# Machine-learning estimates for known or invented materials (not simulated directly)

With ML-DD-RSH-CAM, we obtain for a substitutional Ga impurity at the Cd site in Cd4Te5Zn (space group No. 160) (remark: further charges may be stable) an ε(+1/0) − E_v of 1.93 eV. Calculations on Al3Mo3N13Sc4 (space group No. 15) (at 300 K) with ML-r²SCAN yield a κ_lat without phonon-isotope scattering of 9.3 W/(m K). With ML-r²SCAN, we obtain for copper scandium oxide (CuScO2) (space group No. 173) an electronic contribution to the dielectric constant from r2SCAN of 5.50. With ML-r²SCAN, we obtain for a single Al ↔ Ti site swap in H-phase AlNTi2 (charge: 0) a close anti-site pair energy of 2.80 eV. Calculations on Fe at infinite dilution in molybdenum (Mo) with ML-r²SCAN yield an enthalpy of solution from the pure element of 0.61 eV. With ML-r²SCAN, we obtain for a dilute Au solute in Zr (space group Im-3m) an enthalpy of solution from the pure element of -1.05 eV. Calculations on the (101) surface of Y3NiSn2 (space group Pnma) with ML-r2SCAN+rVV10 yield a γ_surf of 1.20 J m-2. With ML-r²SCAN, we obtain for the holmium/aluminum nitride (10-10) metal-semiconductor junction an interfacial energy σ of 0.36 J m-2. With ML-r²SCAN, we obtain for AuInTi2 (space group No. 26) a ΔE_f of -0.33 eV/atom. With an ML model of a learned potential, we obtain for Si-Sc-O-N glass (cation ratio Si:Sc = 90:10, N/(N+O) = 0.22) a ρ_mass of 2.55 g/cm3. Calculations on HfO4Pd (space group No. 13) with ML-r²SCAN yield an electronic contribution to the dielectric constant from r2SCAN of 8.5. With ML-r²SCAN, we obtain for Cr-doped Cu at 650 K a free energy of grain boundary segregation of -0.30 eV.